Throughout this document, values are a machine-learned model's estimates of what the named functional would produce, not calculations or measurements. Some random noise has been added.

The ML-predicted r2SCAN relaxed adhesion energy (work per area to split the interface, minimized over which surface keeps the impurity) for MnP-type NiSi(011) covered first with a sheet density of 8.1e14 B atoms per cm² and then with Sb(0001) (remark: not checked against measurements) is about 0.4 J/m2.
Going by ML-predicted r2SCAN, the impurity-modified work of separation for TiN(001) bonded to ilmenite-type ZnTiO3(10-14) with 4.4e14 atoms/cm² of F in between (remark: not checked against measurements) should be 0.8 J/m2.
For the relaxed separation work for Ni(111) on zircon-type HfSiO4(100) with O at 14.0 atoms per nm² between them (remark: not checked against measurements), the ML-predicted r2SCAN value is 0.28 J/m².
Evaluating the relaxed interfacial work of separation for an overlayer of TiN(001) on Zr-ended ZrB2(0001) (aluminium diboride structure) with 1.2e15 atoms/cm² of B at the buried interface (remark: not checked against measurements) with ML-predicted r2SCAN gives 2.8 J/m².
Q: What is the ML-predicted r2SCAN relaxed work of separation for the interface between Ni(111) and matlockite-type LaOBr(001) containing S at 0.40 monolayer coverage (remark: not checked against measurements)? A: 0.0 J/m².
Based on ML-predicted r2SCAN+rVV10, the film-substrate work of separation (including relaxation, with the impurity remaining on the surface where it is more stable) for C-ended tungsten carbide-type WC(0001) coated with Cu(001), with Cl impurities at 2.9e14 cm⁻² at the boundary (remark: this method has passed no lab check, and failed one on pairs that react) is estimated at 2.9 J/m2.
The table lists the ML-predicted r2SCAN relaxed separation work (lower of the values for leaving the impurity on the film or on the substrate) for an interface holding 2.9 atoms of B per square nanometre between Au(001) and β-gallia-type Ga2O3(010) (remark: not checked against measurements) as 0.9 J/m².
The ML-predicted r2SCAN+rVV10 relaxed work of separation for the Nb(110)/YB-ended aluminium diboride-type YB2(11-21) stack with 6.3 atoms/nm² of C between the layers (remark: this method has passed no lab check, and failed one on pairs that react) is 3.3 J/m².
Checked the ML-predicted r2SCAN+rVV10 separation energy per unit area (after relaxation, impurity kept on the side that minimizes the energy) for Pd(001) on β-silicon nitride-type Si3N4(0001) with Ti at a coverage of 1/3 ML trapped beneath the film (remark: this method failed its lab check) and got 2.6 J/m2.
The work of separation (relaxed separated slabs minus the joined interface, per unit area, with the impurity on its preferred side) that ML-predicted r2SCAN assigns to Mo(110) deposited over Cl at 6.3 atoms per nm² on TaN-ended ε-Fe2N-type Ta2N(10-11) (remark: not checked against measurements) is 0.4 J/m2.
System: the Sn(100)/polar orthorhombic hafnia-type ZrO2(110) junction incorporating O at a coverage of 1/2 ML (remark: this method failed a lab check: a work of adhesion's change between two substrates); functional: ML-predicted r2SCAN+rVV10; relaxed separation energy per unit area: 1.7 J/m2.
